Approximate values from a learned model (not simulated directly)

Calculations on the rhombohedral InBO3(10-14)/monoclinic SrAl4O7(100) interface with ML-r²SCAN+rVV10 (remark: this method failed a lab check) yield an ideal work of separation (W_sep) of 1.20 J m-2.
Calculations on Sr3Ga2As4 (Pnna) with ML-r²SCAN+rVV10 yield a predicted electronic band gap of 0.84 eV.